Surrogate-model predictions

- PdHg (110) deposited on lithium iodide (110): surrogate r2SCAN+rVV10 (remark: this method failed a lab check: work of separation) W_sep 0.55 J/m2
- barium fluoride (111) deposited on SrCaGe (100): surrogate r2SCAN+rVV10 W_sep 0.44 J/m2
- barium sulfide (100) deposited on potassium selenide (111): surrogate r2SCAN+rVV10 W_sep 0.38 J/m2
- I4/mcm Ta2Ni(101) on Pm-3m FeCo(110): surrogate r2SCAN+rVV10 W_sep 5.02 J/m2